Gd₂In₆O₁₁(0001) in No. 164 was studied in ML-r²SCAN, where its ionization energy equals 5.31 eV.
Sc₂Mg₂O₅(11-1) in No. 2 was studied in ML-r²SCAN, where its ionization energy equals 5.78 eV.
The (0001) surface of MgMoN2 in P63/mmc was studied in ML-r²SCAN, where its ionization energy equals 3.49 eV.
Bi₆NI₁₂(10-11) in No. 148 was studied in ML-r²SCAN, where its ionization energy equals 5.60 eV.
Within ML-r²SCAN, CoFe₂MnRb₄H₁₂(11-20) in No. 146 is found to have an ionization energy of 2.51 eV.
Within ML-r²SCAN, SnAg₂CuBeTmS₆(010) in No. 2 (remark: 4f levels left out) is found to have an ionization energy of 5.63 eV.
CuN₂H₆Br(110) in No. 15 was studied in ML-r2SCAN+rVV10, where its ionization energy equals 4.77 eV.
Mg₆K₂O₇(015) in No. 71 was studied in ML-r²SCAN, where its ionization energy equals 3.75 eV.
The (101) face of cesium strontium iodide (CsSrI₃) in No. 62 was studied in ML-r2SCAN+rVV10, where its ionization energy equals 6.01 eV.
Within ML-r2SCAN+rVV10, GaIn₂AlP₄(11-1) in No. 8 is found to have an ionization energy of 5.59 eV.
Within ML-r2SCAN+rVV10, the (121) surface of NpF5 in I4/m is found to have an ionization energy of 8.67 eV.
Within ML-r²SCAN, the (101) surface of Cs2GeTe4 in Pnma is found to have an ionization energy of 4.06 eV.
Nb₄Ra₃O₁₃(001) in No. 123 was studied in ML-r²SCAN, where its ionization energy equals 5.53 eV.
Within ML-r2SCAN+rVV10, the (110) surface of MgHg3S4 in P-43m is found to have an ionization energy of 6.13 eV.
MoNbAlO₇(001) in No. 11 was studied in ML-r2SCAN+rVV10, where its ionization energy equals 8.54 eV.
Within ML-r²SCAN, the (01-13) surface of Ca2TeF2 in P-3m1 is found to have an ionization energy of 4.21 eV.
NbMg₂N₃(100) in No. 36 was studied in ML-r2SCAN+rVV10, where its ionization energy equals 4.90 eV.
Ca₂O₃(10-14) in No. 167 was studied in ML-r2SCAN+U, where its ionization energy equals 4.03 eV.
TiSmO₃Cl(001) in No. 12 was studied in ML-r²SCAN (remark: 4f levels left out), where its ionization energy equals 7.62 eV.
F₃V₂O₆(01-1) in No. 2 was studied in ML-r2SCAN+rVV10, where its ionization energy equals 7.97 eV.
SnSc₂O₅(10-2) in No. 14 was studied in ML-r²SCAN, where its ionization energy equals 6.79 eV.
Within ML-r2SCAN+U, TiCa₃O₅(101) in No. 130 is found to have an ionization energy of 5.21 eV.
Within ML-r²SCAN, ZrSm₂PbO₇(103) in No. 115 (remark: 4f levels left out) is found to have an ionization energy of 6.08 eV.
Within ML-r²SCAN, CaK₂Te₂(0001) in No. 164 is found to have an ionization energy of 2.53 eV.